Estimates, from a fitted model

Typical ML-estimated Young modulus of TiC0.53N0.47: 489 GPa
B3TeN5 is described by an ML-estimated formation enthalpy of -0.63 eV per atom.
In the case of TbAgSnS4, the room-temperature ML-estimated band gap energy is 1.8 eV.
Bi2Co5F21 has an ML-estimated highest phonon frequency of approximately 72.4 meV.
Product: Bi2TlCl9
ML-estimated formation enthalpy per atom: -0.9 eV/atom
Caption: Ba0.42Sn7.9Sb4.1Pd4 unit cell. ML-estimated bulk modulus B: 71 GPa.
- CeGe2Mo2O: ML-estimated Debye temperature ~ 420 K
<!-- AlLi2NaAs2 ML-estimated band gap energy: 1.8 eV -->
Quick answer: YbNO4 has a room-temperature ML-estimated elastic constant C33 of 100 GPa.
We note that CaAgTbP2 has an ML-estimated longitudinal speed of sound of 4.93 km/s.
GaEu3Na3Sb4 (space group P6_3mc, no. 186) (room temperature) — ML-estimated fundamental gap: 0.84 electronvolts
"Bi2Zn5Sr3O11 (F-43m, no. 216)","ML-estimated lattice constant a","9.55 ångströms"
If I recall correctly, NaAs0.4Sb0.6S2 has an ML-estimated band gap of 1.91 electronvolts.
Tl2NiO0.4C3.6N4 is characterized by a room-temperature ML-estimated band gap of 3.3 electron volts.
The ML-estimated highest optical phonon frequency of SnMoS4 equals 478 cm^-1.
The ML-estimated low-frequency dielectric constant of VCa2ScO6 is 25.5.